Estimates, from a fitted model

Columns: ML-estimated volume per atom [Å³]; ML-estimated highest phonon frequency [wavenumbers]; ML-estimated room-temperature thermal conductivity [W m⁻¹ K⁻¹]
thallium rubidium silver hydride Tl1.4Rb0.6AgH3 is 17.97, 1273, 3.12
dysprosium indium manganese sulfide Dy3InMnS7 is 21.3, 379, 1.04
Li0.9Na0.1F is 8.78, 411, 6.2
KEr6CoIr7O25 is 12.10, 714, 3.12
yttrium silver selenide YAgSe2 is 24.8, 198, 1.00
Mn3Yb2Si3O12 is 11.52, 943, 4.17
triclinic CoMoK2SeO7 (space group P-1) is 15.45, 917, 1.38
CaGeV2O8 is 12.53, 976, 3.16
orthorhombic praseodymium bismuth sulfide PrBiS3 (space group Pna21) is 24.2, 305, 0.66
RbSr3Be3B3O9F4 is 12.32, 1431, 1.97
beryllium calcium fluoride BeCaF4 is 12.04, 748, 4.42
titanium praseodymium oxide Ti2Pr2O7 is 12.41, 773, 1.76
CrO6SCa2 is 12.21, 1120, 2.48
HoAs12Os4 is 17.99, 305, 3.20
orthorhombic BSeF7 (space group Pnma) is 14.14, 1061, 1.40
rubidium manganese bromide Rb3Mn2Br5 is 33.5, 184, 0.87